# Surrogate-model predictions

[ML-r2SCAN] melt-quenched amorphous Si29.6Sc6.1O56.6N7.7 (remark: a learned potential made the glass): predicted energy gap including band tails = 3.65 eV
[ML-r2SCAN] melt-quenched amorphous lanthanum silicon yttrium oxide (La0.72Si0.21Y0.07O1.605) (remark: a learned potential made the glass): predicted energy gap including band tails = 4.12 eV
[ML-HSE06] melt-quenched amorphous Al20.9Si15.8Ta2.8O42.4N18.2 (remark: a learned potential made the glass): predicted energy gap including band tails = 4.11 eV
[ML-r2SCAN] melt-quenched amorphous Si24.9Ti12.2O40.3N22.6 (remark: a learned potential made the glass): predicted energy gap including band tails = 1.94 eV
[ML-r2SCAN+D3] melt-quenched amorphous S-Ge-Ga (15 at.% Ge and 13 at.% Ga, balance S) (remark: a learned potential made the glass): predicted bandgap without tail states = 2.00 eV
[ML-r2SCAN+D3] melt-quenched amorphous Se-As-Sb (21 at.% As and 16 at.% Sb, balance Se) (remark: a learned potential made the glass): predicted bandgap without tail states = 1.49 eV
[ML-r2SCAN] melt-quenched amorphous Si33.9Al2.2O49.9N14.1 (remark: a learned potential made the glass): predicted energy gap including band tails = 4.01 eV
[ML-HSE06] melt-quenched amorphous aluminum yttrium silicon oxide (Al0.45Y0.29Si0.26O1.63) (remark: a learned potential made the glass): predicted energy gap including band tails = 5.53 eV